We used a machine-learned model to estimate what the named method would give for every value below; these are not calculations or measurements. Some random noise has been added.

Evaluating the binding energy (neutral pair from neutral constituents, positive = bound) for Fe on B's site next to Mg on B's site in h-BN (P63/mmc) with ML-HSE gives 0.88 eV.
Here the relaxed adhesion energy (work per area to split the interface, minimized over which surface keeps the impurity) for AgMg(110) bonded to orthorhombic perovskite-type LaScO3(100) with 5.5e14 atoms/cm² of C in between (remark: this method failed a lab check: a work of adhesion's change between two substrates) is given by ML-r²SCAN+rVV10 as 1.2 J m⁻².
The value we adopt for the ML-HSE E_b (positive if bound) for neutral pair from neutral constituents of interstitial Na next to interstitial O in zinc-blende ZnSe (F-43m) is 2.00 eV.
The ML-HSE data give the total vacancy-dopant binding energy for a complex of one vacancy and one C and three Mg on adjoining lattice sites in diamond-cubic Ge (Fd-3m) (remark: all defects neutral) as about 2.5 eV.
For a system consisting of diamond cubic Si (Fd-3m) containing an interstitial Pd atom attached to a monovacancy with two P substituted in its first shell, the ML-HSE interstitial detachment energy (cost of moving the added interstitial far from the cluster, all species neutral) is 3.5 eV.
Density functional theory with ML-HSE puts the binding energy (positive if they attract) (between neutral defects) for Mg on Si's site next to Te on C's site in 4H-SiC (P63mc) at 4.5 eV.
In this work, the relaxed separation work for the Pd(111)/rock salt-type TiN(110) stack with H impurities at 2.3e14 cm⁻² between the layers (remark: not checked against measurements) at the ML-r²SCAN level is about 3.2 J m⁻².
